Surrogate-model predictions

ML-r2SCAN+rVV10 run on HfSi2(111) with an Ir(001) overlayer (remark: this method has passed no lab check, and failed one on pairs that react) finished: work of separation = 5.31 J m⁻²
ML-r2SCAN+rVV10 run on TiRu(100) [Pm-3m] covered by InTe(111) [Fm-3m] finished: work of separation = 2.5 J m⁻²
ML-r2SCAN+rVV10 run on BaPd(010) [Cmcm] covered by YbHg(110) [Pm-3m] finished: work of separation = 1.19 J m⁻²
ML-r2SCAN+rVV10 run on InSe(0001) [P6_3/mmc] covered by PtSn2(111) [Fm-3m] (remark: this method failed a lab check: work of separation) finished: work of separation = 0.31 J m⁻²
ML-r2SCAN+rVV10 run on PbS(100) [Fm-3m] covered by Sr3Sn2O7(100) [Cmcm] finished: work of separation = 1.18 J m⁻²
ML-r2SCAN+rVV10 run on Rb2PtCl6(100) [Fm-3m] covered by LaP(100) [Fm-3m] finished: work of separation = 0.23 J m⁻²
ML-r2SCAN+rVV10 run on CaCN2(11-20) [R-3m] covered by Ru2Si(001) [Pnma] (remark: this method failed a lab check: work of separation) finished: work of separation = 1.06 J m⁻²
ML-r2SCAN+rVV10 run on R-3m HgIn(11-20) on P4/mmm PdHg(101) finished: work of separation = 1.62 J m⁻²
ML-r2SCAN+rVV10 run on TiC(100) [Fm-3m] covered by Ag(111) [Fm-3m] finished: work of separation = 1.64 J m⁻²
ML-r2SCAN+rVV10 run on Ba2PCl(0001) [R-3m] covered by Li3Sb(111) [Fm-3m] finished: work of separation = 0.42 J m⁻²
ML-r2SCAN+rVV10 run on P3121 GeO2(10-10) on P3121 GaPO4(10-10) finished: work of separation = 1.98 J m⁻²
ML-r2SCAN+rVV10 run on Er(0001) [P6_3/mmc] covered by Ti2GaC(10-10) [P6_3/mmc] finished: work of separation = 2.49 J m⁻²
ML-r2SCAN+rVV10 run on I4/mmm WSi2(101) on I41/amd YVO4(110) (remark: this method failed a lab check: work of separation) finished: work of separation = 0.88 J m⁻²
ML-r2SCAN+rVV10 run on CdSnAs2(110) [I-42d] covered by Co(111) [Fm-3m] (remark: this method failed a lab check: work of separation) finished: work of separation = 2.07 J m⁻²
ML-r2SCAN+rVV10 run on Co2MnSi(110) [Fm-3m] covered by Rh2P(110) [Fm-3m] finished: work of separation = 4.14 J m⁻²
ML-r2SCAN+rVV10 run on Fm-3m VH2(111) on P-6m2 NbN(10-11) finished: work of separation = 3.25 J m⁻²
ML-r2SCAN+rVV10 run on Ag2ZnSnS4(001) [I-42m] covered by Cu2CdSiTe4(001) [I-42m] finished: work of separation = 0.51 J m⁻²
ML-r2SCAN+rVV10 run on LaOCl(001) with a Na(110) overlayer (remark: this method failed a lab check: a work of adhesion's change between two substrates) finished: work of separation = 0.3 J m⁻²
ML-r2SCAN+rVV10 run on Be(0001) on CaO(110) (rock salt structure) (remark: this method failed a lab check: a work of adhesion's change between two substrates) finished: work of separation = 1.83 J m⁻²
ML-r2SCAN+rVV10 run on P63/mmc Ti2GaN(0001) on P63/mmc Lu(10-11) finished: work of separation = 3.32 J m⁻²
ML-r2SCAN+rVV10 run on O-terminated PtCoO2(0001) with a CuAu(101) overlayer (remark: this method has passed no lab check, and failed one on pairs that react) finished: work of separation = 2.64 J m⁻²
ML-r2SCAN+rVV10 run on HfZrO4(001) [P-1] [baddeleyite (001)] covered by MgGeAs2(001) [I-42d] finished: work of separation = 1.24 J m⁻²
ML-r2SCAN+rVV10 run on ZnGeN2(100) [Pna2_1] covered by LiPb(10-11) [R-3m] (remark: this method failed a lab check: work of separation) finished: work of separation = 1.92 J m⁻²
ML-r2SCAN+rVV10 run on YB2(11-20) [P6/mmm] covered by Bi(0001) [R-3m] finished: work of separation = 1.27 J m⁻²